Surrogate-model predictions for materials that may not exist.

We ran ML-r²SCAN on Cr₃V₂Si₃ [P6₃/mcm, hexagonal] and found that its worst-axis ρ0λ is 31.3 ×10⁻¹⁶ Ω m². We ran ML-r²SCAN on Sc₅CuNiSb [I4/mmm, tetragonal] and found that its worst-axis ρ0λ is 37.0 ×10⁻¹⁶ Ω m². When V₂Mo₂Si₂C [C2/m, monoclinic] is calculated with ML-r²SCAN, the worst-axis ρ0λ is 20.9 ×10⁻¹⁶ Ω m². We ran ML-r²SCAN on Pt₅AgSi [P4/mmm, tetragonal] and found that its worst-axis ρ0λ is 9.8 ×10⁻¹⁶ Ω m². When Zr₅B₄ [Immm, orthorhombic] is calculated with ML-r²SCAN, the worst-axis ρ0λ is 25.6 ×10⁻¹⁶ Ω m². When Y₃P₂Se [P3̄m1, trigonal] is calculated with ML-r²SCAN, the worst-axis ρ0λ is 46.5 ×10⁻¹⁶ Ω m². We ran ML-r²SCAN on Mn2RhAu5 [Pbam] and found that its worst-axis ρ0λ is 27.3 ×10⁻¹⁶ Ω m². When Rh3Zn5 [Cmmm] is calculated with ML-r²SCAN, the worst-axis ρ0λ is 21.1 ×10⁻¹⁶ Ω m². We ran ML-r²SCAN on Ba3ScPt8 [R3m] and found that its worst-axis ρ0λ is 18.3 ×10⁻¹⁶ Ω m². We ran ML-r²SCAN on Mn₂CoZn [P4/nmm, tetragonal] and found that its worst-axis ρ0λ is 30.3 ×10⁻¹⁶ Ω m². We ran ML-r²SCAN on Ca₄Ni₄Si₃ [C2/c, monoclinic] and found that its worst-axis ρ0λ is 84 ×10⁻¹⁶ Ω m². When NbCuTe₄Au₂ [P2/m, monoclinic] is calculated with ML-r²SCAN, the worst-axis ρ0λ is 106 ×10⁻¹⁶ Ω m². When TaCrGe [I4/mmm, tetragonal] is calculated with ML-r²SCAN, the worst-axis ρ0λ is 31.7 ×10⁻¹⁶ Ω m². When Ti₃N₂ [R3̄c, rhombohedral] is calculated with ML-r²SCAN, the worst-axis ρ0λ is 20.9 ×10⁻¹⁶ Ω m². When Nd₂Zn₁₅O₂ [R3̄m, rhombohedral] is calculated with ML-r²SCAN, the worst-axis ρ0λ is 25.1 ×10⁻¹⁶ Ω m². We ran ML-r²SCAN on CaFe₄Sn₆ [Fmm2, orthorhombic] and found that its worst-axis ρ0λ is 36.1 ×10⁻¹⁶ Ω m². When V₄Mo₅Cr [P4/mmm, tetragonal] is calculated with ML-r²SCAN, the worst-axis ρ0λ is 9.5 ×10⁻¹⁶ Ω m². We ran ML-r²SCAN on YAg₂PbSe₄ [Cm, monoclinic] and found that its worst-axis ρ0λ is 70 ×10⁻¹⁶ Ω m². We ran ML-r²SCAN on CaRuP [P4/nmm] and found that its worst-axis ρ0λ is 23.1 ×10⁻¹⁶ Ω m². We ran ML-r²SCAN on TaMn₄Cu₂₇ [R3̄m, rhombohedral] and found that its worst-axis ρ0λ is 19.5 ×10⁻¹⁶ Ω m². We ran ML-r²SCAN on PtCu₂Pd₂ [R3̄m, rhombohedral] and found that its worst-axis ρ0λ is 15.0 ×10⁻¹⁶ Ω m². We ran ML-r²SCAN on YTmScGa₄ [P6̄, hexagonal] and found that its worst-axis ρ0λ is 31.0 ×10⁻¹⁶ Ω m². We ran ML-r2SCAN+rVV10 on Ba3ScP [C2/m] and found that its worst-axis ρ0λ is 159 ×10⁻¹⁶ Ω m². When Sc₂Fe₂Sn₂C [C2/m, monoclinic] is calculated with ML-r²SCAN, the worst-axis ρ0λ is 51 ×10⁻¹⁶ Ω m². When Ca₂Ir₁₅Zn₂ [P6/mmm, hexagonal] is calculated with ML-r²SCAN, the worst-axis ρ0λ is 15.2 ×10⁻¹⁶ Ω m². We ran ML-r²SCAN on LaNi₂Ti₂ [I4/mmm, tetragonal] and found that its worst-axis ρ0λ is 15.9 ×10⁻¹⁶ Ω m². When VCo₄Be₃ [R3̄m, rhombohedral] is calculated with ML-r²SCAN, the worst-axis ρ0λ is 21.2 ×10⁻¹⁶ Ω m². We ran ML-r²SCAN on LaMn4O6 [Cmmm] and found that its worst-axis ρ0λ is 251 ×10⁻¹⁶ Ω m². When FeMo₂B₂ [Cmmm, orthorhombic] is calculated with ML-r²SCAN, the worst-axis ρ0λ is 17.5 ×10⁻¹⁶ Ω m². We ran ML-r²SCAN on RbAsIr₃Pt₄Rh₁₀ [P4/nmm, tetragonal] and found that its worst-axis ρ0λ is 48.4 ×10⁻¹⁶ Ω m². When TaNi₂ [Immm, orthorhombic] is calculated with ML-r²SCAN, the worst-axis ρ0λ is 18.1 ×10⁻¹⁶ Ω m². When YSPd [P1, triclinic] is calculated with ML-r²SCAN, the worst-axis ρ0λ is 211 ×10⁻¹⁶ Ω m².